formula; space group; functional; me* along c [m0]
K2Sr2ThI3Cl7; P3m1; ML-r²SCAN+rVV10; 20
SrCaZn2TeSO2; Cc; ML-r2SCAN meta-GGA; 0.3
scandium aluminum mercury sulfide ScAlHgS4; I-4m2; ML-r²SCAN+rVV10; 0.6
AlThSbO6; P312; ML-r2SCAN meta-GGA; 0.6
Mo2RhF6; C2/m; ML-r2SCAN meta-GGA; 3
silver gallium sulfide AgGa5S8; C2; ML-r²SCAN+rVV10; 0.27
Rb2GeF4; Pnma; ML-r2SCAN meta-GGA; 2.0
hafnium protactinium tin oxide HfPa2Sn5O13; R3m; ML-r2SCAN meta-GGA; 8
Zn3O(OH)4; P-3m1; ML-r²SCAN+U+rVV10; 0.4
ScAlGeO5; Pbam; ML-r2SCAN meta-GGA; 0.9
CsRbKSb; P-3m1; ML-r²SCAN+rVV10; 0.20
lithium iron copper chloride Li4FeCuCl8; Cmmm; ML-r²SCAN+U+rVV10; 11
Na2Nb4Ge12PN25; P-1; ML-r2SCAN meta-GGA; 2.3
strontium tin telluride SrSn4Te5; Immm; ML-r²SCAN+rVV10; 0.8
francium lanthanum bromide FrLaBr6; Cmcm; ML-r²SCAN+U; 3
Ce4Si3Se12; R3c; ML-r2SCAN meta-GGA; 20